Surrogate-model predictions

Calculations on a B_Al substitution paired with an iron interstitial in α-Al2O3 in R-3c with ML-predicted HSE06 yield a binding energy of the pair in charge state +3 of 1.33 eV.
With ML-estimated HSE06, we obtain for the Ag_Ga-Cd_Ga complex in wurtzite GaN a binding energy (positive if they attract) (Ag_Ga(-1) + Cd_Ga(-1) → Ag_Ga–Cd_Ga(-2)) of -0.23 eV.
With ML-HSE06, we obtain for Na at a site normally held by Zn paired with P substituting for Te at nearest-neighbour distance in zinc-blende ZnTe a pair binding energy at total charge -1 of 0.05 eV.
With estimated HSE06, we obtain for a Co atom at an interstitial site beside Sn at a C site in C in Fd-3m a complex binding energy for total charge -1 of 1.23 eV.
With estimated HSE06, we obtain for the nearest-neighbour pair of F at a site normally held by O and a single Y atom replacing Mg in rock-salt MgO a binding energy (positive if they attract) (between neutral defects) of 0.78 eV.
Calculations on the C_O-Se_O complex in β-Ga2O3 with surrogate HSE06 yield a binding energy (positive if they attract) (Fermi level at mid-gap) of 0.2 eV.
With ML-HSE06, we obtain for the nearest-neighbour pair of In at a site normally held by Sc and Ni at an interstitial site in bixbyite Sc2O3 a binding energy for E_F pinned at mid-gap of 0.13 eV.
With surrogate HSE06, we obtain for the Al_Hf substitutional defect adjacent to Sr on the Hf sublattice in monoclinic HfO2 a E_B (neutral) of 1.73 eV.